{"formula": "orthorhombic BaZn2O3(031) surface", "sg": "Imm2, No. 44", "xc": "ML-r2SCAN meta-GGA", "surface energy [J/m²]": 0.89}